Estimates, from a fitted model

For each compound: ML-estimated thermal conductivity k [W/(m K)]; ML-estimated formation enthalpy per atom [eV/atom]; ML-estimated volume per atom V₀ [Å^3]; ML-estimated bulk modulus K [GPa]
Hf2Cd7BeTe12 0.75 -0.58 31.0 31
In1.8Al0.2Se3 0.97 -0.69 28.1 33
Ca1.008Mg0.984Fe0.0045Sc0.0005Bi0.003C2O6 5.6 -2.4 10.61 100
Nb6FeSb2 12.7 -0.26 17.97 170
CsSnCl1.15Br1.85 0.61 -1.5 36.9 18
InH3 4.84 0.33 14.14 16
H4O6SeSr 1.07 -1.5 11.52 36
Mg0.85Zn0.15Se 2.41 -1.4 22.7 57
ZnAl1.982Fe0.018O4 11.2 -3.1 9.48 210
YbCd2P2 3.32 -0.70 22.1 67
AlGeSe3 2.08 -0.69 23.7 41
CePPt 2.55 -1.4 20.3 110
Ta3Ni3P4 11.5 -0.79 13.28 210
Cs2Na3Zn3Fe2F17 1.98 -2.8 14.05 54
InSe1.39S0.61 1.11 -0.53 25.8 33
tetragonal Zn2SnGeAs4 (I-4) 5.4 -0.23 23.7 66
RbYW2O8 2.81 -2.7 13.50 110
Rb4Eu2Ge4SO16 2.22 -2.3 16.79 56
ZnO0.99S0.01 30.1 -1.8 12.11 140
ReH3 18.6 0.16 7.37 100
BeAl1.98Cr0.02O4 28.6 -3.4 8.17 240
CaDy2O4 2.12 -3.7 13.98 120
Ca4TeC6O12 2.54 -2.0 13.56 51
Ga3Sb2Pb8S9F17 0.67 -1.8 18.96 38
Mn0.94Cd0.06Te 1.86 -0.54 26.6 38
HfTl4O4 1.06 -1.6 20.0 30
RbCu4Se3 2.07 -0.45 20.4 42
aluminum monosulfide 11.6 -1.2 20.9 32
NaVH2Cl2O9 1.44 -0.9 12.43 23
Er3BiS6 0.85 -1.8 22.9 67
KS2As (P21/c) 1.52 -0.73 27.6 15
MnAsS3 2.80 -0.53 21.2 32